According to ML-r2SCAN, a (10-10)-oriented Sc<sub>2</sub>TaC<sub>2</sub> surface (P3m1) has a surface energy of 2.0 J/m2. At the ML-r2SCAN+U level, MgTiV(PO<sub>4</sub>)<sub>3</sub> (Cc) shows an estimated band gap of 1.2 eV. At the ML-r2SCAN+rVV10 level, Rb3Sb2AsO9 (P1) shows a bulk modulus of 38 GPa. According to ML-r2SCAN+rVV10, a (001)-oriented MgBe<sub>3</sub>Te<sub>4</sub> surface (I-42m) (from the bulk band edges) has an ionization energy of 5.6 eV. At the ML-r2SCAN+rVV10 level, BaLaAgS<sub>3</sub> (C2/m) shows a bulk modulus of 58 GPa. According to ML-r2SCAN+rVV10, SrTiO<sub>3</sub> (100) (Pm-3m)/CaF<sub>2</sub> (110) (Fm-3m), coincidence cell 2 (remark: this method failed a lab check) has a work of separation of 1.1 J/m². According to ML-TASK, P<sub>3</sub>SeN<sub>3</sub>O<sub>5</sub>F<sub>22</sub> (P2<sub>1</sub>2<sub>1</sub>2<sub>1</sub>) has an estimated band gap of 4.4 eV. According to ML-r2SCAN, Zr<sub>13</sub>In<sub>3</sub> (Amm2) has a plasma frequency of 2.3 eV. According to ML-r2SCAN, a crystalline MoZr electrode on ZrO<sub>2</sub> (remark: a learned potential made the glass; this method failed a lab check) has an effective work function of 3.6 eV. At the ML-r2SCAN level, a (112)-oriented CaLa<sub>2</sub>YCo surface (P4/mmm) shows a surface energy of 0.7 J/m2. According to ML-r2SCAN, an isolated Al solute atom in Zr (zirconium) (P6/mmm) has a heat of solution from its element of -0.8 eV. According to ML-DD-RSH-CAM, a carbon atom occupying a bismuth lattice site in Bi<sub>2</sub>Ti<sub>3</sub>O<sub>9</sub> (P6<sub>3</sub>/m) (remark: further charges may be stable) has a transition level above valence band (+1/0) of 3.3 eV. At the ML-r2SCAN level, Na<sub>2</sub>UO<sub>2</sub>Se<sub>2</sub> (C2/m) shows a mean electron effective mass of 9 m_e. At the ML-r2SCAN+rVV10 level, a (10-1)-oriented KBaTlSnTe<sub>4</sub> surface (P2<sub>1</sub>) shows a surface energy of 0.3 J/m2. At the ML-r2SCAN level, KTl2Zn2BO3F4 (Pnma) shows a mean electron effective mass of 0.8 m_e. According to ML-r2SCAN+rVV10, monolayer GeS on Fe(110) has a unrelaxed work of separation of 3.3 J/m². According to ML-r2SCAN, Mg<sub>2</sub>ZnYN<sub>3</sub> (P6<sub>3</sub>/mmc) has a hole mass of 1.1 m_e. According to ML-r2SCAN, a (010)-oriented ordered CsGa<sub>0.5</sub>Al<sub>0.5</sub>Se<sub>2</sub> surface (C2) has a surface energy of 0.1 J/m2. At the ML-r2SCAN+rVV10 level, a-Se<sub>0.62</sub>Si<sub>0.26</sub>Sn<sub>0.12</sub> (remark: a learned potential made the glass) shows a density of 3.9 g/cm³. According to ML-r2SCAN, quasi-harmonic to first order, RbK2ScV2O8 (P-3m1) has a mean linear thermal expansion at 300 K by r2SCAN of 14 10⁻⁶/K. According to ML-r2SCAN+rVV10, Sr4ZrN4 (P-1) has a mean lattice thermal conductivity with one isotope of each element at 300 K by the Boltzmann equation in r2SCAN of 3.1 W/(m K). At the ML-r2SCAN level, Li<sub>2</sub>Hf<sub>3</sub>ZnPd<sub>6</sub> (C2/m) shows an estimated band gap of 0.0 eV. At the ML-r2SCAN level, amorphous As25Hf17Si46Te12 (remark: a learned potential made the glass) shows a static dielectric constant of 17. At the ML-r2SCANh level, Au4(SO4)Te (P213) shows a static dielectric constant of 11. According to ML-DD-RSH-CAM, a gold vacancy in AgAuTeS<sub>3</sub> (P2<sub>1</sub>/c) (remark: further charges may be stable) has a transition level above valence band (0/-1) of 0.6 eV. According to ML-r2SCAN+rVV10, amorphous La83Hf17 oxynitride with 18% N (remark: a learned potential made the glass) has a formation energy of -3.3 eV/atom. According to ML-r2SCAN, a (100)-oriented Na<sub>2</sub>MnGeS<sub>4</sub> surface (I-4) has an ionization energy of 5.8 eV. According to ML-r2SCAN with HSE06's shift, a-Se<sub>0.77</sub>In<sub>0.17</sub>Sb<sub>0.06</sub> (remark: a learned potential made the glass; this method failed a lab check) has an estimated Tauc gap of 1.2 eV. According to ML-r2SCAN, quasi-harmonic to first order, LaAl<sub>4</sub>Sb<sub>5</sub> (P3m1) has a mean linear thermal expansion at 300 K by r2SCAN of 6 10⁻⁶/K. According to ML-r2SCAN, Li<sub>3</sub>Tl<sub>3</sub>PbO<sub>8</sub> (R-3m) has an estimated band gap of 1.2 eV. According to ML-r2SCAN+U, CoV(P2O7)2 (P1) has a shear modulus of 40 GPa. According to ML-r2SCAN+rVV10, Ba<sub>2</sub>YBi<sub>2</sub> (Ibam) has an estimated band gap of 0.0 eV.